Surrogate-model predictions for real and hypothetical materials

Q: What does ML-HSE06 hybrid DFT give for Ga30Ge14Si13S43 glass (at.%) (remark: a learned potential made the glass)?
A: The estimated E_g (without band tails) is 2.22 eV.

Task: estimate the ML-r2SCAN with HSE06's shift result for Sb14Se55S31 glass (at.%) (remark: a learned potential made the glass; this method failed a lab check).
Answer: estimated E_Tauc 1.45 eV

Task: estimate the ML-r2SCAN meta-GGA result for SrYGeBiO6 in P21, No. 4 (remark: without LO-TO splitting).
Answer: highest optical phonon frequency at Γ 703 cm⁻¹

Q: What does ML-r2SCAN meta-GGA give for Tl3Sc(PO4)2 in P-3m1?
A: The rigidity modulus is 27.2 GPa.

Task: estimate the ML-r2SCAN+rVV10 result for a neutral missing S atom (VS) in RbTlSnS3 in Cmcm, No. 63 (sulfur-rich environment).
Answer: energy of formation 1.42 eV

Task: estimate the ML-HSE06 hybrid DFT result for a missing O atom (VO) in CaIn2O4 in P4122, No. 91 (remark: further charges may be stable).
Answer: E(1+/0) - E_VBM 2.56 eV

Task: estimate the ML-r2SCAN meta-GGA result for the diamond(001)/Pt2Te3 interface.
Answer: γ_int 4.49 J m-2

Task: estimate the ML-r2SCAN with HSE06 band edges result for N on O's site in Sr2CuGaO3S in P4/nmm (remark: further charges may be stable).
Answer: E(0/1-) - E_VBM 0.51 eV

Task: estimate the ML-r2SCAN meta-GGA result for MnRh2Al3 in P4/mmm, No. 123.
Answer: bulk modulus B_0 158 GPa

Q: What does ML-r2SCAN with hybrid band edges give for amorphous Ca0.6Nb0.4O1.6 on GaN (remark: a learned potential made the glass; this method failed a lab check)?
A: The conduction band offset (Ca0.6Nb0.4O1.6 relative to GaN) is 1.46 eV.

Task: estimate the ML-r2SCAN meta-GGA result for W2Cl3 in C2/c.
Answer: hole effective mass 5.2 m0

Task: estimate the ML-r2SCAN meta-GGA result for Fe50Si13P37 glass (at.%) (remark: a learned potential made the glass).
Answer: formation energy -0.13 eV/atom

Task: estimate the ML-r2SCAN meta-GGA result for CdNiO4 in P2/m, No. 10.
Answer: r2SCAN high-frequency relative permittivity 7.62

Q: What does an ML model of a dielectric-dependent hybrid+SOC give for the LaScO3/NaNbO3 heterojunction on GdScO3(001) (remark: this method failed a lab check)?
A: The conduction band offset (NaNbO3 relative to LaScO3) is -2.99 eV.

Q: What does ML-HSE06 hybrid DFT give for Ag2Al2O3S in C2, No. 5?
A: The high-frequency dielectric constant ε_∞ is 3.96.

Q: What does ML-r2SCAN and r2SCAN+rVV10 give for Na3Mg2PaTe6 in C2/m, No. 12?
A: The high-frequency dielectric constant ε_∞ is 6.85.

Q: What does ML-r2SCAN+rVV10 give for C2/c Cu6Sn5(110) on P4/n SrBr2(001) (remark: this method failed a lab check)?
A: The interfacial work of separation is 0.46 J m-2.

Q: What does ML-r2SCAN meta-GGA give for Sr3Gd2TiGaN6 in P21, No. 4?
A: The formation energy per atom is -1.29 eV/atom.

Task: estimate the ML-r2SCAN meta-GGA result for the (0001) In2AlO2 surface in P-3m1, No. 164.
Answer: r²SCAN ΔE_ads(H) 0.09 eV

Task: estimate the ML-r2SCAN meta-GGA result for Li2Se2S in Cc, No. 9.
Answer: r2SCAN high-frequency relative permittivity 6.03

Q: What does ML-r2SCAN+rVV10 give for Na6Li22ZnP10 in R-3m, No. 166?
A: The CBM effective mass is 0.44 m0.

Q: What does ML-r2SCAN meta-GGA give for the (130) CaPdZn3 surface in Cmcm, No. 63?
A: The E_surf is 0.92 J m-2.

Q: What does ML-r2SCAN meta-GGA give for the (01-12) Ba4W3O12 surface in R-3m, No. 166?
A: The work function φ is 2.48 eV.

Task: estimate the ML-HSE06 hybrid DFT result for K2BaSnO4 in I-4, No. 82.
Answer: formation energy per atom -1.84 eV/atom